# A fitted model's guesses for real and hypothetical materials

## melilite-type Ba2ZnGe2O7, Pt(Ge), under the most favorable growth conditions for the defect
ML-r2SCAN with HSE06 band edges results
remark: further charges may be stable
ΔHf (EF = E_VBM + Eg/2): 2.46 eV

## triclinic Ba4Co2Sb3PO16 (P-1)
ML-r2SCAN+U results
effective mass (holes): 16.2 m₀

## monoclinic KUBS4(10-1) slab (P21/m)
ML-r2SCAN+rVV10 results
surface energy: 0.34 J m⁻²

## tetragonal SrLaAlSiO6 (P-4n2)
ML-DFT-r2SCAN results
static εr: 18.6

## orthorhombic magnesium tantalum nitride Mg2TaN3 (Cmc21), V(N)
ML-r2SCAN with HSE06 band edges results
remark: further charges may be stable
acceptor ionization energy (0/-1): 3.76 eV

## amorphous 84HfO2–13PbO–3SiO2 (mol%)
ML-r2SCAN+rVV10 results
remark: a learned potential made the glass
mass density ρm: 9.10 g/cm³

## GaHf/a-SiO2 interface
ML-DFT-r2SCAN results
remark: a learned potential made the glass; this method failed a lab check
Φm,eff: 4.11 eV

## amorphous 25.8La2O3–23.3P2O5–17.5B2O3–33.3ZrO2 (mol%)
ML-r2SCAN with HSE06's shift results
remark: a learned potential made the glass; this method failed a lab check
predicted optical band gap (Tauc): 5.87 eV